Estimated by a model fitted to DFT

Calculations on Cr₅B₃(001) with a LaRu₂(100) overlayer with estimated r2SCAN+rVV10 yield a work per unit area to separate the interface into two free surfaces of 4.7 J m-2.
Calculations on P63/mmc Co(10-11) on F-43m GaN(110) with estimated r2SCAN+rVV10 (remark: this method failed a lab check: work of separation) yield a work per unit area to separate the interface into two free surfaces of 2.8 J m-2.
Calculations on AgScSe₂(101̄0) with an Ac(110) overlayer with estimated r2SCAN+rVV10 (remark: this method failed a lab check: work of separation) yield a work per unit area to separate the interface into two free surfaces of 2 J m-2.
With estimated r2SCAN+rVV10, we obtain for Pnma SnSe(100) on P42/m PdS(101) a work per unit area to separate the interface into two free surfaces of 0.6 J m-2.
With estimated r2SCAN+rVV10, we obtain for NbP(101) with an Er(0001) overlayer a work per unit area to separate the interface into two free surfaces of 4 J m-2.
Calculations on I4/mmm K2MgH4(001) on P63/mmc BaAgP(10-10) with estimated r2SCAN+rVV10 yield a work per unit area to separate the interface into two free surfaces of 0.5 J m-2.
With estimated r2SCAN+rVV10, we obtain for RbTbSe₂(101̄4) with a SnF₃(110) overlayer a work per unit area to separate the interface into two free surfaces of 0.6 J m-2.
With estimated r2SCAN+rVV10, we obtain for YScO₃(001) with a Nb(110) overlayer (remark: this method failed a lab check: work of separation) a work per unit area to separate the interface into two free surfaces of 2.2 J m-2.
With estimated r2SCAN+rVV10, we obtain for Cu₃TaSe₄(110) with a Bi₂GeO₅(110) overlayer a work per unit area to separate the interface into two free surfaces of 0.9 J m-2.
Calculations on Ca₂AsI(0001) with a Zr(101̄1) overlayer with estimated r2SCAN+rVV10 (remark: this method failed a lab check: work of separation) yield a work per unit area to separate the interface into two free surfaces of 0.8 J m-2.
With estimated r2SCAN+rVV10, we obtain for F-43m InAs(111)A on P63/mmc SrCuAs(11-20) a work per unit area to separate the interface into two free surfaces of 1 J m-2.
Calculations on TiO(201̄) with a Pd(100) overlayer with estimated r2SCAN+rVV10 yield a work per unit area to separate the interface into two free surfaces of 3.7 J m-2.
Calculations on RbLuSe₂(0001) with a NiB(110) overlayer with estimated r2SCAN+rVV10 (remark: this method failed a lab check: work of separation) yield a work per unit area to separate the interface into two free surfaces of 0.5 J m-2.
Calculations on YGa₂(0001) with an YbSi₂(112̄1) overlayer with estimated r2SCAN+rVV10 yield a work per unit area to separate the interface into two free surfaces of 2.4 J m-2.
Calculations on NbSi₂(101̄1) with an YIr₂(111) overlayer with estimated r2SCAN+rVV10 yield a work per unit area to separate the interface into two free surfaces of 4.4 J m-2.
Calculations on TiSb₂(110) with a Ta₂Ni(110) overlayer with estimated r2SCAN+rVV10 yield a work per unit area to separate the interface into two free surfaces of 3.4 J m-2.